Estimated by a model fitted to DFT

Formula  Symmetry  System  Functional  Migration barrier [eV]
SiC  P63mc  Co migration by the interstitial mechanism, 4H, charge 0  ML-DFT-r2SCAN  1.45
gallium monophosphide  -  diffusion of gallium-site niobium via gallium vacancies, -2 charge state  ML-DFT-r2SCAN  2.23
ZnTe  F-43m  Sn migration by the vacancy mechanism, zinc-blende, on Zn's site, paired with a vacancy of Zn, charge -2  estimated DFT-HSE06  1.49
calcium difluoride  Fm$\bar{3}$m  interstitial palladium diffusion, fluorite-type, +2 charge state  ML-DFT-r2SCAN  2.17
HfO2  P21/c  Mn migration by the interstitial mechanism, monoclinic, charge +1  estimated DFT-r2SCAN  3.04
carbon  Fd$\bar{3}$m  interstitial barium diffusion, diamond-cubic, +2 charge state  estimated DFT-HSE06  3.21
aluminium nitride  -  interstitial boron diffusion, +1 charge state  ML-estimated DFT-r2SCAN  1.24
yttrium oxide fluoride  R$\bar{3}$m  interstitial tantalum diffusion, rhombohedral, +3 charge state  ML-estimated DFT-r2SCAN  2.05
germanium  -  interstitial palladium diffusion, +1 charge state  ML-DFT-r2SCAN  0.12